Calculated results with some random noise added

Within approximate hybrid DFT (HSE06), the O–Zr complex (O_i–Zr_Hf) in monoclinic HfO2 is found to have a binding energy (positive if they attract) (Zr_Hf(0) + O_i(0) → Zr_Hf–O_i(0)) of -0.31 eV.
Within approximate hybrid DFT (HSE06), the C–C complex (C_N–C_N) in sinoite (Si2N2O) is found to have a transition level above valence band (+2/0) of 0.77 eV.
W migration by the vacancy mechanism in Rh (space group Fm-3m) (fcc, on Rh's site, paired with a vacancy of Rh) was studied in approximate DFT (r2SCAN), where its migration barrier (in all three dimensions) equals 2.42 eV.
Within approximate DFT (r2SCAN), diffusion of P-site S via P vacancies in zinc-blende GaP (-2 charge state) is found to have a migration barrier (in all three dimensions) of 2.95 eV.
The N–N complex (N_O–N_O) in α-quartz GeO2 was studied in approximate hybrid DFT (HSE06), where its transition level above valence band (0/-2) equals 4.12 eV.
The F–Ge complex (F_i–Ge_Si) in diamond cubic Si (space group Fd-3m) was studied in approximate hybrid DFT (HSE06), where its binding energy (positive if they attract) (Fermi level at the valence band's top) equals 0.31 eV.
The vacancy–Hf complex (V_O–Hf_Al) in theta-Al2O3 was studied in approximate hybrid DFT (HSE06), where its transition level above valence band (0/-1) equals 5.8 eV.
Within approximate hybrid DFT (HSE06), the H–S complex (H_i–S_P) in ZB InP is found to have a transition level above valence band (+2/0) of 1.15 eV.
Ag_i diffusion in bixbyite In2O3 (+1 charge state) was studied in approximate DFT (r2SCAN), where its migration barrier (in all three dimensions) equals 1.13 eV.
Within approximate DFT (r2SCAN), F migration by the interstitial mechanism in Co (space group P63/mmc) (hcp) is found to have a migration barrier (in all three dimensions) of 0.09 eV.
Within approximate hybrid DFT (HSE06), the O–La complex (O_F–La_Ca) in α-CaF2 (remark: the host may rearrange around La_Ca–O_F(-2); the host may rearrange around La_Ca(-1)) is found to have a binding energy (positive if they attract) (La_Ca(-1) + O_F(-1) → La_Ca–O_F(-2)) of 0 eV.
The vacancy–Ti complex (V_C–Ti_Si) in 4H-SiC (space group P63mc) was studied in approximate hybrid DFT (HSE06), where its transition level above valence band (+2/+1) equals 1.38 eV.
The Zn–As complex (Zn_Ga–As_N) in wurtzite GaN (space group P63mc) was studied in approximate hybrid DFT (HSE06) (remark: As_N–Zn_Ga(+3) can rearrange into a lower defect; As_N–Zn_Ga can rearrange into a lower defect), where its binding energy (positive if they attract) (Fermi level at the valence band's top) equals 1.69 eV.
Diffusion of S-site Se via S vacancies in zinc-blende ZnS (neutral) was studied in approximate DFT (r2SCAN) (remark: The r2SCAN search in 64 sites also met a path whose top is at only about 2.9 eV; The lowest form's or the saddle's largest moves, in the smaller cell and then in HSE06, add up to over 0.8 Å, so HSE06's value is less sure), where its migration barrier (in all three dimensions) equals 3.43 eV.
Within approximate DFT (r2SCAN), Fe_i diffusion in α-quartz SiO2 (+1 charge state, unpaired electrons: 3) is found to have a migration barrier (along [0 0 1]) of 0.09 eV.
Within approximate hybrid DFT (HSE06), the vacancy–F complex (V_Hf–F_O) in HfZrO4 (space group Pc) (atomically ordered alloy) (remark: the host may rearrange around F_O–v_Hf(0); F_O–v_Hf can rearrange into a lower defect; the host may rearrange around v_Hf(-1); v_Hf can rearrange into a lower defect) is found to have a binding energy (positive if they attract) (F_O(+1) + v_Hf(-1) → F_O–v_Hf(0)) of 1.13 eV.
Within approximate hybrid DFT (HSE06), Mo on W's site next to a vacancy of W in 2H-WS2 (space group P63/mmc) is found to have a binding energy (positive if they attract) (Mo_W(0) + v_W(-1) → Mo_W–v_W(-1)) of -0.07 eV.
Within approximate hybrid DFT (HSE06), B-site Mg in cubic BN is found to have a transition level above valence band (+1/0) of 0.19 eV.
Li_i diffusion in anatase TiO2 (+1 charge state) was studied in approximate hybrid DFT (HSE06), where its migration barrier (in all three dimensions) equals 0.43 eV.
Within approximate hybrid DFT (HSE06), the C–Al complex (C_N–Al_Si) in β-Si3N4 is found to have a binding energy (positive if they attract) (Al_Si(0) + C_N(+1) → Al_Si–C_N(+1)) of -0.3 eV.
Within approximate hybrid DFT (HSE06), antisite Si on the Hf sublattice in hafnon (HfSiO4) is found to have a transition level below conduction band (-1/-2) of 2.37 eV.
Within approximate hybrid DFT (HSE06), the vacancy–Sn complex (V_Ga–Sn_Ga) in zinc-blende GaAs (space group F-43m) (remark: Sn_Ga–v_Ga can rearrange into a lower defect; v_Ga can rearrange into a lower defect) is found to have a binding energy (positive if they attract) (between neutral defects) of 1.19 eV.
The vacancy–Si complex (V_O–Si_Sc) in cubic Sc2O3 (space group Ia-3) was studied in approximate hybrid DFT (HSE06), where its binding energy (positive if they attract) (Si_Sc(+1) + v_O(0) → Si_Sc–v_O(+1)) equals 0.04 eV.
The F–Al complex (F_O–Al_Ga) in InGaZnO4 (space group P2/m) (atomically ordered alloy) was studied in approximate hybrid DFT (HSE06), where its binding energy (positive if they attract) (Fermi level at mid-gap) equals 0.1 eV.